In place of calculations or measurements, all entries below give a machine-learned model's estimate of what the named method would yield. Some random noise has been added.

Entry for Ag at the Al position next to As at the O position in rhombohedral AlLaO3: ML-estimated HSE06 hybrid DFT Eb (energy cost of separating the pair) for neutral defects = about 1.4 eV.
Within ML-estimated HSE06 hybrid DFT, the binding energy E_b for neutral defects (energy released on pairing) for Bi on Sn's site next to interstitial Cr in alpha-SnO (P4/nmm) comes to about 1.1 eV.
[ML-estimated r2SCAN meta-GGA] The separation energy per unit area (after relaxation, impurity kept on the side that minimizes the energy) for Pd(111)/S-terminated Ti$_2$SC(0001) (211 MAX structure) with F at an areal density of 1.6 nm^-2 between film and substrate (remark: not checked against measurements) is 0.7 J m-2.
For a Se-for-P substitution neighboring a Sr-for-Ga substitution in 3C-GaP, we find the ML-estimated HSE06 hybrid DFT binding energy (positive if they attract) (between neutral defects) to be about 2.47 eV.
Within ML-estimated HSE06 hybrid DFT, the association energy (neutral defects, isolated defects minus complex) for the Mo-Li pair (Mo_Si–Li_i) in diamond cubic silicon (Fd-3m) comes to 1.3 eV.
In this work, the Eb for neutral pair from neutral constituents (positive means attraction) for Hf replacing Al next to Sb replacing O in corundum (aluminium oxide) at the ML-estimated HSE06 hybrid DFT level is about 3.54 eV.
The ML-estimated HSE06 hybrid DFT result for the binding energy (positive if they attract) (between neutral defects) of the Cr–P complex (Cr_Al–P_Al) in alpha-aluminum oxide (R-3c) is 1.09 eV.
The ML-estimated HSE06 hybrid DFT value of the E_bind (positive = bound) for neutral defects for the complex formed by a Co interstitial defect and a substitutional C impurity at the O site in monoclinic gallium oxide is 3.4 eV.
Estimated total vacancy-dopant binding energy for a cluster of one Al and three P substituted next to a vacancy in Si (remark: all defects neutral) (ML-estimated HSE06 hybrid DFT): 6.5 eV.
Entry for the Ca_Si-Ru_i complex in 3C-SiC (F-43m, cubic): ML-estimated HSE06 hybrid DFT binding energy E_b (energy released on pairing) for neutral defects = about 3.6 eV.
Property: segregation energy (energy change on moving the dopant from inside the semiconductor to its most stable interface site); system: B occupying one Si site sitting between the Rh$_2$Sb (relaxed from COD 7222905) film and the Si(001) surface (remark: an idealized interface); ML-estimated r2SCAN meta-GGA value: about -1.09 eV.
Evaluating the pairing energy (neutral pair from neutral constituents, positive = bound) for a substitutional Cr impurity at the Zn site paired with a missing O atom (CrZn–VO) in ZnO (zinc(II) oxide) with ML-estimated HSE06 hybrid DFT gives -0.3 eV.
What does ML-estimated r2SCAN meta-GGA give for the relaxed separation work (lower of the values for leaving the impurity on the film or on the substrate) of W(110) on IrO$_2$(100) (rutile structure) with F at an areal density of 8.3 nm^-2 where the two meet (remark: not checked against measurements)? 1.9 J m-2.
With the ML-estimated HSE06 hybrid DFT functional, the defect-pair binding energy (all species neutral, positive for attraction) for an added O atom on top of the layer and P substituting for Mo on neighbouring sites in MoS$_2$ monolayer works out to 1.0 eV.
